Output of a DFT surrogate:

Compound & Space group & System & Theory & Remark & Result \\
\hline
orthorhombic Fe4Ni & Fmmm, No. 69 & (111) face & ML-DFT (r2SCAN) & - & specific surface energy 2.50 J/m2 \\
orthorhombic Ba3PdAs4 & Immm, No. 71 & - & ML-DFT (r2SCAN) & - & bulk modulus K 45.4 GPa \\
tetragonal Li4NpCdAgF12 & P4/mmm, No. 123 & - & ML-r2SCAN+U & - & enthalpy of formation -3.01 eV atom⁻¹ \\
triclinic Y2TlSb2AuS8 & P1, No. 1 & temp. 300 K & ML-r2SCAN+rVV10 & - & phonon thermal conductivity of the isotopically pure crystal 0.57 W/m·K \\
a-Zr35.2Al1.9La1.1O35.2N26.5 & - & - & ML-DFT (r2SCAN) & a learned potential made the glass & static dielectric constant 28.2 \\
Cu (001) on a NaF (001) (rock salt type) substrate & - & - & ML-r2SCAN+rVV10 with HSE06 band edges & - & electron injection barrier 3.98 eV \\
junction between InAlAs (In fraction 0.875) and InAlAs (In fraction 0.625), (001) orientation, at the in-plane lattice constant of InP & - & - & ML-HSE06+SOC & this method failed a lab check & valence band discontinuity ΔEv (positive if higher in In0.875Al0.125As) 0.20 eV \\
triclinic SrCa6Ga4Bi2Rh4 & P1, No. 1 & - & ML-DFT (r2SCAN) & - & enthalpy of formation -0.70 eV atom⁻¹ \\